Predictions of a model fitted to DFT for real and hypothetical materials

[ML-r2SCAN+rVV10] Sr3Ca3Ga4P8 in P-43n: average phonon frequency = 194 cm^-1
[ML-r²SCAN] lithium tetrahydroberyllate in P2_1/c: average phonon frequency = 773 cm^-1